Approximate values from a learned model for possibly hypothetical materials (not calculations):

When Th4SbTe3 [P4/mmm] is calculated with ML-r2SCAN meta-GGA, the shear modulus of elasticity is 27.4 GPa.
When orthorhombic B10Se6S9 [No. 55] is calculated with ML-r2SCAN meta-GGA, the shear modulus of elasticity is 23.3 GPa.
When cubic Ti3Ir6AuC [No. 216] is calculated with ML-r2SCAN meta-GGA, the shear modulus of elasticity is 138 GPa.
When Ge2Te3 [P-1] is calculated with ML-r2SCAN+rVV10, the shear modulus of elasticity is 7.1 GPa.
We ran ML-DFT (PBEsol) on monoclinic BaSrInWO6 [No. 15] and found that its shear modulus of elasticity is 65 GPa.
We ran ML-r2SCAN+U on monoclinic ScLa3Ti4O12 [No. 7] and found that its shear modulus of elasticity is 75 GPa.
We ran ML-r2SCAN meta-GGA on Al6V9Ga3Co3Ir2Rh4 [Amm2] and found that its shear modulus of elasticity is 103 GPa.
When hexagonal TiNi4Rh [No. 191] is calculated with ML-r2SCAN meta-GGA, the shear modulus of elasticity is 97 GPa.